Task: estimate the ML-r2SCAN+rVV10 shifted to the HSE06 gap result for BaB2Se6 (Cmc21).
Answer: Abbe's number 11.0

Task: estimate the ML-r2SCAN+rVV10 and r2SCAN result for AgGeS4Tb (P2_1, No. 4).
Answer: maximum e31,f 0.274 C/m2

Task: estimate the ML-r²SCAN result for Co3CuTi2 (R-3m, No. 166).
Answer: average interband contribution to Im(ε) in the 800–2500 nm range 51.3

Task: estimate the ML-r2SCAN+U result for Ti7Al8Cr3Ru7O48 (P42nm).
Answer: c-axis hole effective mass 5.6 m0